hexagonal Ti-Hg compound Ti35Hg in P-6m2, #187
functional: ML-DFT-r2SCAN
compression modulus: 114 GPa

TiAl(101) on YF3(111) (β-YF3 structure)
functional: ML-r2SCAN+rVV10
remark: this method failed a lab check
interfacial cleavage energy: 0.88 J/m^2

monoclinic copper lanthanum oxide Cu2La2O5 in C2/c, #15, (1 0 1) slab
functional: ML-r2SCAN+U+rVV10
ionisation energy: 4.83 eV

orthorhombic niobium bismuth carbide NbBi2C3 in Immm, #71, (1 3 0) slab
functional: ML-DFT-r2SCAN
work function φ: 3.94 eV

fcc Pt(100) on top of chalcopyrite CuInTe2(110), fit 3
functional: ML-r2SCAN+rVV10
remark: this method failed a lab check
work of separation (WoS): 2.41 J/m^2

orthorhombic calcium beryllium selenide CaBeSe2 in Pna21, #33
functional: ML-DFT-HSE06
estimated bandgap: 3.75 eV

BaMg2Si2O7 in C2/c
functional: ML-DFT-HSE06
electronic dielectric constant: 2.63

triclinic Ni2Sc4Lu2CaO12 in P-1, #2
functional: ML-DFT-r2SCAN
remark: without LO-TO splitting
highest optical phonon frequency at Γ: 651 cm-1

tetragonal nickel thorium nitride NiTh4N4 in I4/mmm, #139, Th–Ni antisite pair, charge: 0
functional: ML-DFT-r2SCAN
ΔE for site exchange of a nearby atom pair: 5.74 eV

orthorhombic sodium gold bismuth antimonide Na4Au2BiSb in Amm2, #38
functional: ML-DFT-r2SCAN
electron effective mass: 0.201 m_e

orthorhombic calcium beryllium oxide CaBeO2 in Cmcm, #63
functional: ML-G0W0 with spin-orbit coupling
estimated bandgap: 7.25 eV

amorphous Zr46C26Al25Si3 oxide
functional: ML-r2SCAN+rVV10
remark: a learned potential made the glass
density ρ: 4.27 g/cm3

orthorhombic titanium bismuth ruthenium oxide Ti8BiRu3O20 in Immm, #71
functional: ML-r2SCAN+U
enthalpy of formation: -2.66 eV/atom

tetragonal Ti-Mo-Ni compound Ti2MoNi2 in P4/mbm, #127, (2 2 1) slab
functional: ML-DFT-r2SCAN
surface energy σ: 2.42 J/m^2

monoclinic strontium niobium oxide Sr3Nb2O8 in C2/c, #15, strontium hopping between interstitial positions, ion charge: 2, path: the easiest
functional: ML-HSE06 on a learned potential's paths
migration energy ΔEm: 0.48 eV

Bi2Te3 monolayer/Cd(0001)
functional: ML-r2SCAN+rVV10
unrelaxed work of adhesion: 0.47 J/m^2

trigonal chromium indium rhodium oxide Cr2In2Rh2O9 in P3, #143
functional: ML-r2SCAN+U
remark: without LO-TO splitting
highest optical phonon frequency at Γ: 676 cm-1

tetragonal Y-Ru compound YRu5 in I4mm, #107
functional: ML-DFT-r2SCAN
estimated bandgap: 0.00 eV

non-crystalline Te-Ge-Sb (31 at.% Ge and 21 at.% Sb, balance Te)
functional: ML-r2SCAN+rVV10
remark: a learned potential made the glass
density ρ: 5.69 g/cm3

trigonal K2MnP2O8 in P-3, #147, (2-1-11) slab
functional: ML-r2SCAN+U
ionisation energy: 6.65 eV

tetragonal GaInZnGeP4 in I-4, #82, temperature: 300
functional: ML-r2SCAN+rVV10
isotope-pure κph at T = 300 K, averaged over directions (BTE, r2SCAN): 39 W/(m·K)

Li3Cr2NpS6 in C2/m
functional: ML-HSE06+D3
enthalpy of formation: -1.45 eV/atom

triclinic NiAs2O6 in P-1, #2, neutral Va_Ni defect, Ni-rich
functional: ML-r2SCAN+U
ΔEf: 6.04 eV

orthorhombic Bi3LaO4Cl4 in Pmm2, #25
functional: ML-r2SCAN+rVV10
hole effective mass: 1.79 m_e